Neural-network predictions for known or invented materials (not calculations).

## AlAs(110) with a Ni$_{2}$Si overlayer
ML-r²SCAN results
interface energy: 1.50 J/m²

## ZnO(0001) with an YRh$_{5}$ overlayer
ML-r²SCAN results
interface energy: -1.16 J/m²